ZnBaTe2O7 [Ama2] by ML-r²SCAN → distance to the next valence band 0.047 eV
LaHIBr [P6_3mc] by ML-r2SCAN+rVV10 → distance to the next valence band 0.005 eV
ZnAlS2 [C2/c] by ML-r2SCAN+rVV10 → distance to the next valence band 0.836 eV
C4H6Te4 [P21/c] by ML-r2SCAN+rVV10 → distance to the next valence band 0.006 eV
C4N4S3 [Pbcn] by ML-r2SCAN+rVV10 → distance to the next valence band 0.000 eV
sodium actinium beryllium hydride (NaAcBe2H8) [P-3] by ML-r²SCAN → distance to the next valence band 0.047 eV
MgB2Se4 [I4/m] by ML-r²SCAN → distance to the next valence band 0.161 eV
ZnThPN [R-3m] by ML-r²SCAN → distance to the next valence band 0.001 eV
Tl4CaTe3O12 [P3m1] by ML-r²SCAN → distance to the next valence band 0.093 eV
potassium calcium ytterbium antimonide (K2CaYbSb2) [P-4m2] by ML-r2SCAN+rVV10 → distance to the next valence band 0.000 eV
CsKAgAs [P21/m] by ML-r2SCAN+rVV10 → distance to the next valence band 0.255 eV
Bi6CdO20As4 [P1] by ML-r²SCAN → distance to the next valence band 0.028 eV
GaYGeO5 [C2/c] by ML-r²SCAN → distance to the next valence band 0.118 eV
rubidium cadmium actinium fluoride (RbCd2AcF8) [I-4m2] by ML-r²SCAN → distance to the next valence band 0.007 eV
CsNa3H4 [I4/mmm] by ML-r2SCAN+rVV10 → distance to the next valence band 0.198 eV
C20O12B2Br2 [P-1] by ML-r2SCAN+rVV10 → distance to the next valence band 0.070 eV
C10H10Br2HgCl6O2 [P-1] by ML-r2SCAN+rVV10 → distance to the next valence band 0.014 eV
C13H18N2O5 [P2_1] by ML-r2SCAN+rVV10 → distance to the next valence band 0.001 eV
Rb2Si3O7 [P2_1/c] by ML-r²SCAN → distance to the next valence band 0.000 eV
Rb2Ga3 intermetallic [I4/mmm] by ML-r²SCAN → distance to the next valence band 0.441 eV
CoPO [P213] by ML-r²SCAN → distance to the next valence band 0.035 eV
K2CaCdSb2 [P-4m2] by ML-r2SCAN+rVV10 → distance to the next valence band 0.001 eV
cesium mercury tin sulfide (Cs2HgSnS4) [C2/m] by ML-r2SCAN+rVV10 → distance to the next valence band 0.008 eV
ZnIn2CO6 [P2_1/c] by ML-r²SCAN → distance to the next valence band 0.003 eV
Li4GeO3 [Cc] by ML-r²SCAN → distance to the next valence band 0.431 eV
Na3RbSeO5 [C2/m] by ML-r²SCAN → distance to the next valence band 0.020 eV
vanadium platinum selenide (V2Pt3Se8) [Pbam] by ML-r²SCAN → distance to the next valence band 0.004 eV
francium thallium tantalum telluride (Fr2TlTaTe4) [I-42m] by ML-r2SCAN+rVV10 → distance to the next valence band 0.056 eV
cesium yttrium beryllium sulfide (CsYBeS3) [Cmcm] by ML-r2SCAN+rVV10 → distance to the next valence band 0.005 eV
C12H21N2NaS [P-1] by ML-r2SCAN+rVV10 → distance to the next valence band 0.061 eV
ordered Cs0.6K0.4F [C2/m] by ML-r2SCAN+rVV10 → distance to the next valence band 0.002 eV
AgLaBaTe2S [Cmcm] by ML-r2SCAN+rVV10 → distance to the next valence band 0.008 eV